Rough figures, taken from calculations and perturbed at random.

The approximate r2SCAN prediction for the change in band lineup (In$_{0.25}$Ga$_{0.75}$N minus GaN) of Sc in place of Ga or In at the interface of In0.25Ga0.75N on GaN(0001) (2.85×10¹⁴ per cm²) (remark: a nearly equal site gives another shift) is about 0.1 eV.
This section concerns the In$_{0.5}$Al$_{0.5}$P/In$_{0.5}$Ga$_{0.5}$P(001) heterojunction with an interfacial O_P defect (2D concentration of 1.55×10¹⁴ atoms per cm²), whose change in band lineup (In$_{0.5}$Al$_{0.5}$P minus In$_{0.5}$Ga$_{0.5}$P) in approximate r2SCAN is about 0.01 eV.
The approximate r2SCAN value of the change in band lineup (In$_{0.25}$Ga$_{0.75}$N minus GaN) for interfacial Zn occupying Ga or In lattice sites in the In$_{0.25}$Ga$_{0.75}$N/GaN(0001) heterostructure (2D concentration of 2.85×10¹⁴ atoms per cm²) is about 0.05 eV.
With approximate r2SCAN, the change in band lineup (In$_{0.5}$Al$_{0.5}$As minus InP) for Sc in place of Al or In at the interface of In0.5Al0.5As on InP(001) (1.43×10¹⁴ per cm²) is about 0.02 eV.
